ML estimates for known or invented materials

[an ML model of a dielectric-dependent hybrid + spin-orbit coupling] β-AlGaO3/β-Ga2O3 on β-Al0.75In0.25GaO3(001) (remark: this method failed a lab check): electron barrier from the first layer into the second = -0.91 eV
[ML-r²SCAN] PdCoO2 in contact with ZnS(110): interface energy = -0.70 J/m²
[ML-r2SCAN+rVV10] AgIn5Se8(001) [P-42m] on a Sr2NI(10-11) [R-3m] substrate (remark: this method failed a lab check): work of separation = 0.48 J/m²
[ML-r²SCAN] Cu (space group Fm-3m), dilute Au solute: heat of solution from its element = 0.11 eV
[ML-RPBE] monoclinic Rh2Pd3Bi4 (space group C2/m), (101) surface plane: adsorption energy of N by RPBE = 1.41 eV
[ML-HSE06] cubic Rb4CaCd3F12 (space group Im-3m): predicted band gap = 5.83 eV
[ML-HSE06] CsAgCr2O7 (space group Pnma): predicted band gap = 2.89 eV
[ML-r²SCAN] orthorhombic LiAg2AsSeS3 (space group Pmn21): predicted band gap = 1.02 eV
[ML-r2SCAN with hybrid band edges] a-Sc0.9Hf0.1S1.55/InP gate stack (remark: a learned potential made the glass; this method failed a lab check): electron barrier = 1.55 eV
[ML-r2SCAN+rVV10 with HSE06 band edges] cubic Cd4SSe3 (space group P-43m), S antisite on the Se site (S_Se), at the chemical potential limit most favorable to the defect (remark: further charges may be stable): formation energy with Fermi level in mid gap = 0.00 eV
[ML-r²SCAN] monoclinic Sr3Th3AlInN8 (space group C2/c): electronic permittivity by r2SCAN = 6.70
[ML-r²SCAN] tetragonal Ba3O2(O2) (space group I4mm): predicted band gap = 2.22 eV
[ML-r²SCAN] tetragonal Mg4Co2TiO8 (space group I4/mmm), (112) surface plane: ionization energy = 4.16 eV
[ML-r²SCAN] monoclinic LaYRu2Sn2 (space group Cm): shear modulus = 37.6 GPa
[an ML model of a dielectric-dependent hybrid + spin-orbit coupling] SrTiO3/AgNbO3, strained to La0.5Y0.5Al0.25Lu0.75O3 (001) (remark: this method failed a lab check): electron barrier from the first layer into the second = -0.61 eV
[ML-r2SCAN+U] cubic Fe3InO6 (space group Ia-3): formation energy = -1.72 eV per atom